Compound & Symmetry & Case & Functional & Remark & Result \\
\hline
AlMnRuGe & F-43m & - & ML-r2SCAN & - & enthalpy of formation -0.30 eV per atom \\
Au7Ni3Nb2 & P1 & (-111) face & ML-r2SCAN & - & WF 4.88 eV \\
Bi2CaO4 & C2/m & - & ML-r²SCAN and r²SCAN+rVV10 & - & ε∞ 4.86 \\
ZnHgO2 & Pna2_1 & - & ML-r2SCAN & - & εs 14.6 \\
V15NbSr24O64 & R3m & - & ML-HSE06 & - & estimated band-gap energy 5.24 eV \\
amorphous Si61Mg29Cu10 oxynitride with 45% N & - & - & ML-r2SCAN & a learned potential made the glass & static dielectric constant 8.6 \\
interface of CaxPb1−xSnO3 (x = 0.5) with KTaO3 on SrZrO3(001) & - & - & an ML model of a dielectric-dependent hybrid + SOC & this method failed a lab check & valence band offset ΔEv (positive if lower in KTaO3) 0.44 eV \\
AlGaAs2(001)/YB2 interface & - & - & ML-r²SCAN with HSE06 band edges & this method failed a lab check & Schottky barrier Φn 0.67 eV \\
PaMgSbC & C2 & temperature: 300 & ML-r2SCAN & - & direction-averaged phonon thermal conductivity of the isotopically pure crystal at 300 K from the Boltzmann transport equation with r2SCAN 4.1 W/mK \\
sodium bis(oxalate)borate & Cmcm & - & ML-HSE06 & - & estimated band-gap energy 5.24 eV \\
amorphous SiO2/HfO2 gate stack with TlO_x dipole layer & - & - & ML-r2SCAN & a learned potential made the glass; this method failed a lab check; the HfO2 is largely crystalline & ΔVt -1.157 V \\
two-layer NbNiTe5 slab & - & - & ML-r²SCAN+rVV10 & this method failed a lab check & work of adhesion (Wad) 0.351 J/m^2 \\
YSb/a-SiO2 interface & - & - & ML-r2SCAN & a learned potential made the glass & ideal work of separation with unrelaxed surfaces 0.99 J/m^2 \\
R-3m Y2C(0001) on Imm2 Cu2GeTe3(101) & - & - & ML-r²SCAN+rVV10 & this method failed a lab check & ideal work of separation (W_sep) 2.47 J/m^2 \\
PdSeO3 & P21/m & interstitial Mn & ML-HSE06 & further charges may be stable & charge-state transition level (1+/0) referenced to the VBM 1.56 eV \\
ScLa2Au & Pmmn & - & ML-r2SCAN & - & B0 45.3 GPa \\
Na3CoC2O6Cl & Fd-3 & (201) face, from the bulk band edges & ML-r²SCAN+U & - & ionization energy 5.55 eV \\
AuNi2Ca4K2 & P1 & - & ML-r²SCAN+rVV10 & - & mean linear CTE at 300 K 20.4 ×10⁻⁶ K⁻¹ \\
non-crystalline HfSiN (atomic ratio Hf:Si:N = 12:42:46, 2.466 g/cc) & - & - & ML-r2SCAN & a learned potential made the glass & static dielectric constant 10.9 \\
Ir2Ba3Sb4 & C2/m & - & ML-HSE06 & - & estimated band-gap energy 0.00 eV \\
VIr on Si(111), with segregated La & - & - & ML-r²SCAN with HSE06 band edges & this method failed a lab check & Schottky barrier Φn 0.47 eV \\
Ca2InPtN & P4/mmm & - & ML-r²SCAN+rVV10 & - & modulus of rigidity (G) 40.9 GPa \\
non-crystalline Al33.9Hf5.1O61 & - & - & ML-r²SCAN+rVV10 & a learned potential made the glass & formation energy relative to the pure elements -3.30 eV per atom \\
Ba5Al2As6 & Pbam & - & ML-r²SCAN+rVV10 & - & conduction-band effective mass 0.49 m₀ \\
Rb4LiPS7 & P-4 & - & ML-r²SCAN+rVV10 & - & modulus of rigidity (G) 9.3 GPa \\
MoO3(100) [Pnma] grown on YSb(100) [Fm-3m] & - & - & ML-r²SCAN+rVV10 & this method failed a lab check & ideal work of separation (W_sep) 1.00 J/m^2 \\
Sb(0001)/zircon-structured HfSiO4(100) interface & - & - & ML-r²SCAN+rVV10 with HSE06 band edges & - & Schottky barrier Φn 2.67 eV \\
Eu2GeO5 & P4_2/nmc & Eu–Ge antisite pair, charge: 0 & ML-r2SCAN & - & total energy change on exchanging the positions of two nearby atoms 3.62 eV \\
Ca2SrSi3O9 & P-1 & at T = 300 K & ML-r2SCAN & - & lattice thermal conductivity without isotope scattering 2.70 W/mK \\
film of LiGa(111) [Fd-3m] on CaMoO4(001) [I4_1/a] & - & - & ML-r²SCAN+rVV10 with HSE06 band edges & this method failed a lab check & Schottky barrier Φn 0.36 eV \\
PbCdGeS4 & I-4 & (101) surface, from the bulk band edges & ML-r2SCAN & - & ionization energy 5.98 eV \\
Al4GeO8 & C2/m & Al–Ge antisite pair, charge: 0 & ML-r2SCAN & - & total energy change on exchanging the positions of two nearby atoms 0.36 eV \\